Task: estimate the ML-r2SCAN result for a-SiO2/(Yb,Be)Ox/a-HfO2 (Yb:Be = 75:25 in the interlayer) (remark: a learned potential made the glass; this method failed a lab check; the HfO2 is largely crystalline).
Answer: shift in threshold voltage -0.227 V

Q: What does ML-r2SCAN give for amorphous SiO2/HfO2 with a mixed-oxide dipole layer (50% Rb, 50% Mg, 10.9×10¹⁴ cations/cm²) (remark: a learned potential made the glass; this method failed a lab check; the HfO2 is largely crystalline)?
A: The shift in threshold voltage is -1.316 V.

Task: estimate the ML-r2SCAN result for amorphous SiO2/HfO2 with an oxide layer of 75% Be and 25% Nb (remark: a learned potential made the glass; this method failed a lab check; the HfO2 is largely crystalline).
Answer: shift in threshold voltage 0.086 V

Q: What does ML-r2SCAN give for amorphous SiO2/HfO2 with an oxide layer of P (remark: a learned potential made the glass; this method failed a lab check; the HfO2 is largely crystalline)?
A: The shift in threshold voltage is -0.478 V.

Q: What does ML-r2SCAN give for a-SiO2/(Gd,Ho)Ox/a-HfO2 (Gd:Ho = 50:50 in the interlayer) (remark: a learned potential made the glass; this method failed a lab check; the HfO2 is largely crystalline)?
A: The shift in threshold voltage is -0.389 V.

Q: What does ML-r2SCAN give for amorphous SiO2/HfO2 with an oxide layer of 75% Rb and 25% Sc (remark: a learned potential made the glass; this method failed a lab check; the HfO2 is largely crystalline)?
A: The shift in threshold voltage is -1.669 V.

Q: What does ML-r2SCAN give for amorphous SiO2/HfO2 with a mixed-oxide dipole layer (50% V, 50% Li, 3.6×10¹⁴ cations/cm²) (remark: a learned potential made the glass; this method failed a lab check; the HfO2 is largely crystalline)?
A: The shift in threshold voltage is -0.703 V.

Task: estimate the ML-r2SCAN result for amorphous SiO2/HfO2 with an oxide layer of 75% Y and 25% V (remark: a learned potential made the glass; this method failed a lab check; the HfO2 is largely crystalline).
Answer: shift in threshold voltage -0.314 V

Task: estimate the ML-r2SCAN result for amorphous SiO2/HfO2 with an oxide layer of 50% Ba and 50% Gd (remark: a learned potential made the glass; this method failed a lab check; the HfO2 is largely crystalline).
Answer: shift in threshold voltage -0.970 V

Q: What does ML-r2SCAN give for amorphous SiO2/HfO2 with a mixed-oxide dipole layer (50% Ta, 50% Li, 3.6×10¹⁴ cations/cm²) (remark: a learned potential made the glass; this method failed a lab check; the HfO2 is largely crystalline)?
A: The shift in threshold voltage is -0.643 V.

Task: estimate the ML-r2SCAN result for amorphous SiO2/HfO2 with an oxide layer of 50% Ga and 50% Nb (remark: a learned potential made the glass; this method failed a lab check; the HfO2 is largely crystalline).
Answer: shift in threshold voltage 0.001 V

Q: What does ML-r2SCAN give for a-SiO2/(Al,In)Ox/a-HfO2 (Al:In = 50:50 in the interlayer) (remark: a learned potential made the glass; this method failed a lab check; the HfO2 is largely crystalline)?
A: The shift in threshold voltage is -0.015 V.

Task: estimate the ML-r2SCAN result for a-SiO2/(V,Ga)Ox/a-HfO2 (V:Ga = 75:25 in the interlayer) (remark: a learned potential made the glass; this method failed a lab check; the HfO2 is largely crystalline).
Answer: shift in threshold voltage -0.105 V

Q: What does ML-r2SCAN give for a-SiO2/(Te,Sr)Ox/a-HfO2 (Te:Sr = 50:50 in the interlayer) (remark: a learned potential made the glass; this method failed a lab check; the HfO2 is largely crystalline)?
A: The shift in threshold voltage is -0.917 V.

Task: estimate the ML-r2SCAN result for amorphous SiO2/HfO2 with an oxide layer of 75% Nd and 25% B (remark: a learned potential made the glass; this method failed a lab check; the HfO2 is largely crystalline).
Answer: shift in threshold voltage -0.478 V

Q: What does ML-r2SCAN give for amorphous SiO2/HfO2 with an oxide layer of 50% Al and 50% V (remark: a learned potential made the glass; this method failed a lab check; the HfO2 is largely crystalline)?
A: The shift in threshold voltage is 0.029 V.

Task: estimate the ML-r2SCAN result for a-SiO2/(Ge,Zr)Ox/a-HfO2 (Ge:Zr = 50:50 in the interlayer) (remark: a learned potential made the glass; this method failed a lab check; the HfO2 is largely crystalline).
Answer: shift in threshold voltage -0.083 V

Task: estimate the ML-r2SCAN result for a-SiO2/(La,Nd)Ox/a-HfO2 (La:Nd = 50:50 in the interlayer) (remark: a learned potential made the glass; this method failed a lab check; the HfO2 is largely crystalline).
Answer: shift in threshold voltage -0.621 V

Q: What does ML-r2SCAN give for a-SiO2/(Bi,Po)Ox/a-HfO2 (Bi:Po = 50:50 in the interlayer) (remark: a learned potential made the glass; this method failed a lab check; the HfO2 is largely crystalline)?
A: The shift in threshold voltage is -0.807 V.

Q: What does ML-r2SCAN give for a-SiO2/(Sr,P)Ox/a-HfO2 (Sr:P = 75:25 in the interlayer) (remark: a learned potential made the glass; this method failed a lab check; the HfO2 is largely crystalline)?
A: The shift in threshold voltage is -0.944 V.

Task: estimate the ML-r2SCAN result for a-SiO2/(Sm,Ag)Ox/a-HfO2 (Sm:Ag = 75:25 in the interlayer) (remark: a learned potential made the glass; this method failed a lab check; the HfO2 is largely crystalline).
Answer: shift in threshold voltage -0.740 V

Q: What does ML-r2SCAN give for amorphous SiO2/HfO2 with a mixed-oxide dipole layer (50% Dy, 50% Tl, 3.6×10¹⁴ cations/cm²) (remark: a learned potential made the glass; this method failed a lab check; the HfO2 is largely crystalline)?
A: The shift in threshold voltage is -0.795 V.

Task: estimate the ML-r2SCAN result for a-SiO2/(Nb,Ti)Ox/a-HfO2 (Nb:Ti = 75:25 in the interlayer) (remark: a learned potential made the glass; this method failed a lab check; the HfO2 is largely crystalline).
Answer: shift in threshold voltage -0.199 V

Task: estimate the ML-r2SCAN result for a-SiO2/(Pb,Zr)Ox/a-HfO2 (Pb:Zr = 50:50 in the interlayer) (remark: a learned potential made the glass; this method failed a lab check; the HfO2 is largely crystalline).
Answer: shift in threshold voltage -0.528 V